trigonal Ca2Ge3S8 [P-3m1]
functional: ML-r2SCAN and r2SCAN+rVV10
highest polar LO phonon frequency: 472 cm⁻¹

SrRu(PO4)2 [C2/m]
functional: ML-r2SCAN+U and HSE06
highest polar LO phonon frequency: 1215 cm⁻¹

monoclinic Al2SrO4
functional: ML-r2SCAN
highest polar LO phonon frequency: 951 cm⁻¹

Cs2Sn2Ca3 [Pnma]
functional: ML-r2SCAN and r2SCAN+rVV10
highest polar LO phonon frequency: 207 cm⁻¹

monoclinic Sn2(OH)2Cl6·5H2O [C2/c]
functional: ML-r2SCAN
highest polar LO phonon frequency: 3716 cm⁻¹

monoclinic CrNbTi6Zr3Ba2O21 [C2/m]
functional: ML-r2SCAN+U and HSE06
highest polar LO phonon frequency: 830 cm⁻¹

monoclinic VHfF6 [C2/m]
functional: ML-r2SCAN+U+rVV10 and HSE06
highest polar LO phonon frequency: 656 cm⁻¹

rhombohedral Cr2Al2Y3LaO12 [R3]
functional: ML-r2SCAN+U and HSE06
highest polar LO phonon frequency: 781 cm⁻¹

orthorhombic ZnSr2SbP [Cmc21]
functional: ML-r2SCAN+rVV10 and r2SCAN
highest polar LO phonon frequency: 330 cm⁻¹

CaY2O4 [I41/a]
functional: ML-r2SCAN+U and HSE06
highest polar LO phonon frequency: 618 cm⁻¹

monoclinic TaMg2Ca3As3O3 [C2/c]
functional: ML-r2SCAN and r2SCAN+rVV10
highest polar LO phonon frequency: 661 cm⁻¹

LiTiO(PO4) [P-1]
functional: ML-r2SCAN
highest polar LO phonon frequency: 1178 cm⁻¹

monoclinic HfSe2O6 [P21/c]
functional: ML-r2SCAN
highest polar LO phonon frequency: 918 cm⁻¹

triclinic Zr3Sc4O12 [P-1]
functional: ML-r2SCAN
highest polar LO phonon frequency: 763 cm⁻¹

triclinic Sn3Y2CeCs3Se3S6 [P-1]
functional: ML-r2SCAN and r2SCAN+rVV10
highest polar LO phonon frequency: 321 cm⁻¹

monoclinic SrAu2S4O16 [C2/m]
functional: ML-r2SCAN
highest polar LO phonon frequency: 1339 cm⁻¹

tetragonal CdMgCa3Si4As8 [I-4]
functional: ML-r2SCAN and r2SCAN+rVV10
highest polar LO phonon frequency: 428 cm⁻¹

rhombohedral YCl3O6 [R-3]
functional: ML-r2SCAN
highest polar LO phonon frequency: 988 cm⁻¹

monoclinic Au3P11 [Cm]
functional: ML-r2SCAN
highest polar LO phonon frequency: 478 cm⁻¹

orthorhombic Mo2MgP2H2O8 [C2221]
functional: ML-r2SCAN+U and HSE06
highest polar LO phonon frequency: 2534 cm⁻¹

tetragonal SnMgN2 [I-42d]
functional: ML-r2SCAN
highest polar LO phonon frequency: 699 cm⁻¹

monoclinic TbRbP4O12 [P21/c]
functional: ML-r2SCAN
highest polar LO phonon frequency: 1336 cm⁻¹

monoclinic KSeO2N5 [P21/c]
functional: ML-r2SCAN
highest polar LO phonon frequency: 1520 cm⁻¹

monoclinic Ba2GeSe3S [P21/m]
functional: ML-r2SCAN and r2SCAN+rVV10
highest polar LO phonon frequency: 393 cm⁻¹